Estimates, from a fitted model

Columns: ML-estimated volume per atom [Å³/atom]; ML-estimated enthalpy of formation [eV/at.]; ML-estimated shear modulus [GPa]; ML-estimated melting point [K]; ML-estimated highest optical phonon frequency [meV]
NI₅PO₃F (P1̄), 27.7 -0.62 6.1 414 170
K₃Rb₅O, 66.4 -0.38 1.45 436 24
TlBrCl2, 30.7 -0.74 5.9 387 39
HoVSb₃, 23.2 -0.59 32.0 1391 30
Ca₄NbPO (I4mm), 22.6 -1.39 37.4 1504 52
KW₆Se₈ (R3̄), 21.8 -0.55 22.7 1574 36
Mn₂AgN (Cmcm), 12.88 -0.23 59 1325 66
Rb₂InP₂ (P2₁/c), 32.7 -0.52 10.4 997 41
Pr3CBCl3, 21.4 -1.71 32.2 1498 90
Sr5H4CF2, 18.63 -1.37 25.6 1234 140
Sn₂SeI₂, 33.9 -0.43 11.7 755 19
Sm₂CBr₂N₂, 21.6 -1.65 19.0 1329 190
Gd₃AlCoS₇ (P6₃), 20.6 -1.83 32.2 1653 56
NaMnF₆, 13.45 -2.42 11.4 586 82
Rb₂AgBi₀.₈₁Sb₀.₁₉Br₆, 35.2 -1.21 8.3 772 23
YNi₃P₂, 13.49 -0.96 82 1641 48
TiInMo₂, 16.82 -0.14 77 1788 34
Sn2SbS1.85I3Se0.15, 33.0 -0.40 10.0 673 35
CsY₀.₉₇Sr₀.₀₃As₂H₂O₈, 14.90 -2.04 22.4 1128 210
In10Pb6O21, 14.60 -1.64 35.5 1529 75
K₃SNO₃, 18.18 -1.60 12.3 889 170
KCrFeP₂, 19.30 -0.55 29.0 1429 52
SiAsSe₃, 25.5 -0.35 12.1 740 68
ZrSi1.96Ge0.04, 16.67 -0.70 101 1969 52
SmAl₂Cl₈, 29.3 -2.06 6.4 568 59
Rb₈Pb₃Cl₂₀, 30.5 -1.61 6.1 649 34
K₂Fe₂Rh₂O₇, 13.92 -1.50 34.2 1424 85
CsSr₂Nb₂.₈₅Sb₀.₁₅O₁₀, 14.76 -3.00 53 1718 110
TeH₁₀C₄SeO₂, 11.20 -0.24 6.6 406 410
Rb₂Li₁₄Tb₃O₁₄, 11.17 -2.47 52 1448 83
Co₂BiNP₂O₁₀, 12.27 -1.74 35.5 1143 170
Mn₁₂S, 12.67 -0.17 73 1514 48